Crystal; Theory; Remark; Work of separation (WoS) [J/m^2]
L12 TmIn3(110)/tetragonal BaCu2O2(001) interface; ML-r²SCAN+rVV10; this method failed a lab check; 1.89
F-43m SiGe(110) on C2/m CuAl(001); ML-r²SCAN+rVV10; this method failed a lab check; 2.36
cubic Ir3Ge7(110)/cubic zirconia(110) interface; ML-r²SCAN+rVV10; this method failed a lab check; 1.43
orthorhombic disilicon dinitride oxide (100)/α-CaF2(111) interface; ML-r²SCAN+rVV10; this method failed a lab check; 1.92
trigonal IrGe4(0001)/orthorhombic distrontium silicide (100) interface; ML-r²SCAN+rVV10; this method failed a lab check; 1.85
P6/mmm ScB2(0001) on I41/amd TbVO4(110); ML-r²SCAN+rVV10; this method failed a lab check; 2.66
zinc-blende boron nitride (110)/orthorhombic bismuth vanadate (010) interface; ML-r²SCAN+rVV10; this method failed a lab check; 1.08
face-centered cubic platinum(111)/cubic LaPb3(111) interface; ML-r²SCAN+rVV10; this method failed a lab check; 3.03